Estimates for ideal, clean interfaces

- palladium(110) grown on bcc tungsten(110): estimated r2SCAN+rVV10 W<sub>sep</sub> 5.17 J/m2
- ruthenium(10-10) grown on cadmium telluride (110): estimated r2SCAN+rVV10 (remark: this method failed a lab check: work of separation) W<sub>sep</sub> 1.94 J/m2
- NbIr(110) grown on tetragonal molybdenum dioxide (100): estimated r2SCAN+rVV10 W<sub>sep</sub> 2.95 J/m2
- P-3m1 PdTe2(0001) on I41/a SrWO4(101): estimated r2SCAN+rVV10 (remark: this method failed a lab check: work of separation) W<sub>sep</sub> 0.32 J/m2
- cesium lead chloride (100) grown on PZT 50/50 (110) [perovskite (100)]: estimated r2SCAN+rVV10 W<sub>sep</sub> 1.11 J/m2
- In(101) on Sr-ended SrZrO3(101) (orthorhombic perovskite structure): estimated r2SCAN+rVV10 (remark: this method failed a lab check: a work of adhesion's change between two substrates) W<sub>sep</sub> 0.72 J/m2
- LaPd<sub>3</sub>(110) grown on neodymium hexaboride (111): estimated r2SCAN+rVV10 W<sub>sep</sub> 2.44 J/m2
- RbDyO<sub>2</sub>(0001) grown on calcium sulfate (100): estimated r2SCAN+rVV10 W<sub>sep</sub> 0.35 J/m2